Neural-network predictions (not calculations)

Compound & Symmetry & Case & Functional & Remark & ε(+/0) − E$_{v}$ [eV] \\
\hline
tetragonal Ba$_{3}$SiO$_{5}$ (tribarium silicate) & #140 & O-site Cl & ML-DD-RSH-CAM & further charges may be stable & 5.95 \\